## bilayer LaHI2
ML-r2SCAN+rVV10 results
remark: this method failed a lab check
interfacial work of separation: 0.21 J m-2

## ZnCoTe₄ bilayer
ML-r2SCAN+rVV10 results
remark: this method failed a lab check
interfacial work of separation: 0.57 J m-2

## bilayer VPO4
ML-r2SCAN+rVV10 results
remark: this method failed a lab check
interfacial work of separation: 0.38 J m-2

## PdTe bilayer
ML-r2SCAN+rVV10 results
remark: this method failed a lab check
interfacial work of separation: 0.76 J m-2

## bilayer ScAgP2S6
ML-r2SCAN+rVV10 results
remark: this method failed a lab check
interfacial work of separation: 0.24 J m-2

## NbCo₂S₃ bilayer
ML-r2SCAN+rVV10 results
remark: this method failed a lab check
interfacial work of separation: 0.35 J m-2

## bilayer FePS4
ML-r2SCAN+rVV10 results
remark: this method failed a lab check
interfacial work of separation: 0.23 J m-2

## CdC₄N₂H₄Se₂ bilayer
ML-r2SCAN+rVV10 results
remark: this method failed a lab check
interfacial work of separation: 0.27 J m-2

## AgIO₃ bilayer
ML-r2SCAN+rVV10 results
remark: this method failed a lab check
interfacial work of separation: 0.74 J m-2

## InSeI bilayer
ML-r2SCAN+rVV10 results
remark: this method failed a lab check
interfacial work of separation: 0.20 J m-2

## Mg₂In₂S₅ bilayer
ML-r2SCAN+rVV10 results
remark: this method failed a lab check
interfacial work of separation: 0.33 J m-2

## PbBi₂Te₄ bilayer
ML-r2SCAN+rVV10 results
remark: this method failed a lab check
interfacial work of separation: 0.31 J m-2

## CaB₂N₂H₁₀ bilayer
ML-r2SCAN+rVV10 results
remark: this method failed a lab check
interfacial work of separation: 0.28 J m-2

## BaSnF₄ bilayer
ML-r2SCAN+rVV10 results
remark: this method failed a lab check
interfacial work of separation: 0.32 J m-2

## W₂PdI₁₀ bilayer
ML-r2SCAN+rVV10 results
remark: this method failed a lab check
interfacial work of separation: 0.25 J m-2

## CoNiTe₄ bilayer
ML-r2SCAN+rVV10 results
remark: this method failed a lab check
interfacial work of separation: 0.71 J m-2